Machine-learning estimates, not calculations

rhombohedral Bi3Se4(0001) deposited on cubic Mo(110) by ML-predicted r²SCAN+rVV10 → ideal work of separation 2.6 J m-2
monoclinic Pd5B2(100) deposited on hexagonal BeO(10-10) by ML-predicted r²SCAN+rVV10 (remark: this method failed a lab check: work of separation) → ideal work of separation 1 J m-2
hexagonal Hf5Si3(10-10) deposited on hexagonal Nb2GaC(0001) by ML-predicted r²SCAN+rVV10 → ideal work of separation 4.7 J m-2
I4/mcm Mo2B(001) on P63/mmc Dy(10-10) by ML-predicted r²SCAN+rVV10 → ideal work of separation 3.7 J m-2
cubic ScAl3(100) deposited on hexagonal PdTe(10-10) by ML-predicted r²SCAN+rVV10 → ideal work of separation 2 J m-2
Pb(001) bonded to TiAl-terminated antiperovskite-type Ti3AlC(001) by ML-predicted r²SCAN+rVV10 (remark: this method has passed no lab check, and failed one on pairs that react) → ideal work of separation 1.6 J m-2
P6222 CrSi2(10-10) on P42/mnm NiF2(110) by ML-predicted r²SCAN+rVV10 → ideal work of separation 1.2 J m-2
hexagonal Y5Ge3(0001) deposited on hexagonal YCu5(0001) by ML-predicted r²SCAN+rVV10 → ideal work of separation 2.7 J m-2
orthorhombic PdGe(101) deposited on tetragonal TaBO4(110) by ML-predicted r²SCAN+rVV10 (remark: this method failed a lab check: work of separation) → ideal work of separation 0.7 J m-2
Fm-3m Ni(100) on P4/nmm PaAs2(001) by ML-predicted r²SCAN+rVV10 → ideal work of separation 3.2 J m-2
orthorhombic YSi(001) deposited on orthorhombic CrB4(100) by ML-predicted r²SCAN+rVV10 → ideal work of separation 3.9 J m-2
rhombohedral HgIn(01-12) deposited on hexagonal ZrB2(10-11) by ML-predicted r²SCAN+rVV10 → ideal work of separation 1.8 J m-2
Pm-3m HoRh(110) on C2/c ZrMo2O8(001) by ML-predicted r²SCAN+rVV10 (remark: this method failed a lab check: work of separation) → ideal work of separation 2.3 J m-2
Ca(001) bonded to ruthenium diboride-type OsB2(110) by ML-predicted r²SCAN+rVV10 (remark: this method has passed no lab check, and failed one on pairs that react) → ideal work of separation 2.5 J m-2
orthorhombic CsO(010) deposited on trigonal CaI2(0001) by ML-predicted r²SCAN+rVV10 → ideal work of separation 0.3 J m-2
I4/mcm Co2B(101) on Pbca ZnSb(010) by ML-predicted r²SCAN+rVV10 (remark: this method failed a lab check: work of separation) → ideal work of separation 2.3 J m-2
R-3c LaCuO3(10-14) on Fm-3m Cu(110) by ML-predicted r²SCAN+rVV10 → ideal work of separation 2.3 J m-2
Pmn21 Cu3PSe4(010) on R-3m Sb2Te2Se(0001) by ML-predicted r²SCAN+rVV10 → ideal work of separation 0.3 J m-2
tetragonal Tb2O2Te(101) deposited on trigonal BaZnO2(10-10) by ML-predicted r²SCAN+rVV10 → ideal work of separation 1.7 J m-2
hexagonal Re(0001) deposited on monoclinic TaSb2(001) by ML-predicted r²SCAN+rVV10 → ideal work of separation 3.8 J m-2
Os(0001) bonded to rock salt-type TiC(110) by ML-predicted r²SCAN+rVV10 (remark: this method has passed no lab check, and failed one on pairs that react) → ideal work of separation 5.4 J m-2
F-43m ZnS(100) on I4/mcm Ba3TiS5(001) by ML-predicted r²SCAN+rVV10 → ideal work of separation 0.9 J m-2
orthorhombic SrHfO3(010) deposited on cubic ZnFe2O4(100) by ML-predicted r²SCAN+rVV10 → ideal work of separation 2.2 J m-2
orthorhombic CoB(110) deposited on orthorhombic CuSbS2(001) by ML-predicted r²SCAN+rVV10 (remark: this method failed a lab check: work of separation) → ideal work of separation 2.2 J m-2